cubic platinum (Fm-3m), dilute-limit P incorporation
functional: ML-r2SCAN
heat of solution from its element: 0.4 eV

Nb (Pm-3n), dilute Al solute
functional: ML-r2SCAN
heat of solution from its element: -0.9 eV

cubic aluminium (Fm-3m), dilute-limit V incorporation
functional: ML-r2SCAN
heat of solution from its element: -0.7 eV

hexagonal zirconium (P6_3/mmc), dilute-limit Pt incorporation
functional: ML-r2SCAN
heat of solution from its element: -1.3 eV